Estimates for ideal, clean interfaces

Crystal, Method, Ideal work of separation [J/m2]
Pnma TiB(001) on Pm-3m LaPd3(100), ML-r2SCAN+rVV10, 4.64
bcc V(110) with an orthorhombic MoP2(010) overlayer, ML-r2SCAN+rVV10, 3.96